# Neural-network predictions for materials that may not exist

Task: estimate the ML-r2SCAN result for K₃BiF₆ (P2₁/c, No. 14).
Answer: distance to the next valence band 0.000 eV

Q: What does ML-r2SCAN give for K₆TiGa₄P₉O₃₃ (P2₁/c, No. 14)?
A: The distance to the next valence band is 0.007 eV.